Surrogate-model predictions for real and hypothetical materials (not calculations):

| crystal | functional | density [g/cm³] |
|---|---|---|
| melt-quenched amorphous As₄₆Ge₁₃S₂₅Se₁₆ | an ML model of a learned potential | 3.80 |